Co₄MgNd₂Ge₃ [P2₁]
functional: ML-DFT-r2SCAN
plasma frequency: 1.55 eV

Sr₃Si₄P₆ [P2₁/m]
functional: ML-r2SCAN+rVV10
predicted band gap: 0.67 eV

ZnHgS₂ [Pmn2₁], Li dopant on a Zn site (Li(Zn)), in the growth regime where the defect forms most readily
functional: ML-r2SCAN with HSE06 band edges
remark: further charges may be stable
formation energy with Fermi level in mid gap: 0.07 eV

KAu (potassium auride) [Cmcm], Na dopant on a K site (Na(K))
functional: ML-r2SCAN with HSE06 band edges
remark: further charges may be stable
transition level above valence band (0/-1): 0.69 eV

Ta₂ScB₆ [P6/mmm]
functional: ML-DFT-r2SCAN
predicted band gap: 0.00 eV

(111) InZnCdOF₅ surface [P2₁/c]
functional: ML-r2SCAN+rVV10
ionization potential: 7.44 eV

Si₆H₁₄F₂MoN₂O₄ [C2/c]
functional: ML-r2SCAN+rVV10
electron effective mass: 9.8 m_e

PtCa₃N [Pnma], neutral N-site vacancy (V(N)), N-rich
functional: ML-DFT-r2SCAN
formation energy: 2.05 eV

RuAs₂ (010) covered by Ag (110), fit 2
functional: ML-r2SCAN+rVV10 with HSE06 band edges
remark: this method failed a lab check
electron barrier: 0.11 eV

InAg₃GeO₅ [P1̄]
functional: ML-G0W0 with spin-orbit coupling
predicted band gap: 1.46 eV

Au₂AgZnSc₂CaC [P4mm]
functional: ML-DFT-r2SCAN
shear modulus: 37.5 GPa

Al₂Mg₂Se₃S₂ [P3̄m1]
functional: ML-r2SCAN+rVV10
electron effective mass: 0.34 m_e

Sn₅Au₂La₅ [C2/m]
functional: ML-DFT-r2SCAN
plasma frequency: 2.06 eV

(131̄) NbB₃O₆ surface [Pm]
functional: ML-DFT-r2SCAN
ionization potential: 5.41 eV

amorphous GeTeSe (atomic ratio Ge:Te:Se = 24:39:37)
functional: ML-r2SCAN+D3
remark: a learned potential made the glass
formation energy: -0.04 eV/atom

Cu (111)/LaGaO₃ (100) interface
functional: ML-r2SCAN+rVV10 with HSE06 band edges
electron barrier: 2.05 eV

WBeCa₂O₆ [P2₁/c], O-site vacancy (V(O))
functional: ML-DD-RSH-CAM
remark: further charges may be stable
transition level above valence band (+1/0): 5.16 eV

ScN (111)A [F4̄3m] covered by Os (0001), fit 3
functional: ML-r2SCAN+rVV10 with HSE06 band edges
remark: this method failed a lab check
electron barrier: 1.63 eV

amorphous B–Si–Y–O–N (23.1 at.% B, 11.8 at.% Si, 7.1 at.% Y, 35.9 at.% O and 22 at.% N)
functional: ML-r2SCAN+rVV10
remark: a learned potential made the glass
Young's modulus: 91 GPa

TiC on Ge (110)
functional: ML-DFT-r2SCAN
interface energy: 0.69 J/m²

KPrTe₂ (0001)/SiC₂N₄ (111) heterojunction
functional: ML-r2SCAN+rVV10 with HSE06 band edges
remark: 4f levels left out
valence offset (film less substrate): 2.20 eV

junction between LaScO₃ and SrGe₀.₇₅Zr₀.₂₅O₃, coherently strained to (001)-oriented Y₀.₅Bi₀.₅Al₀.₂₅Sc₀.₇₅O₃
functional: an ML model of a dielectric-dependent hybrid + spin-orbit coupling
remark: this method failed a lab check
electron barrier from the first layer into the second: -1.66 eV

(001) Pt₃Se₂ surface [C2/m]
functional: ML-r2SCAN+rVV10
surface energy: 0.54 J/m2

amorphous TiPN (atomic ratio Ti:P:N = 56:18:26, mass density 3.109 g cm⁻³)
functional: ML-r2SCAN+rVV10
remark: a learned potential made the glass
Young's modulus: 288 GPa

amorphous CoHfB (atomic ratio Co:Hf:B = 79:5:16)
functional: ML-DFT-r2SCAN
remark: a learned potential made the glass
density: 9.11 g/cm³

crystalline MgNb on amorphous ZrO2 with 4.5 O/nm² between them
functional: ML-DFT-r2SCAN
remark: a learned potential made the glass
unrelaxed work of separation: 3.38 J/m²

Ni₂NbB₂ [C2/m]
functional: ML-DFT-r2SCAN
predicted band gap: 0.00 eV

Cu₂ZrGd₂Sr₂Te₅Se₄ [P1̄]
functional: ML-r2SCAN+rVV10
hole mass: 0.55 m_e

CuAu (101)/Al₂SiO₅ (001) interface
functional: ML-r2SCAN+rVV10
remark: this method failed a lab check
work of separation: 0.78 J/m²

CoHfSi₃ [Cmmm]
functional: ML-DFT-r2SCAN
shear modulus: 107 GPa

CoCrO4 [P622]
functional: ML-GW (G₀W₀@r2SCAN)
predicted band gap: 1.73 eV

amorphous Sn₂₁Si₆.₃Zr₆O₆₆.₇
functional: ML-r2SCAN+rVV10
remark: a learned potential made the glass
Young's modulus: 113 GPa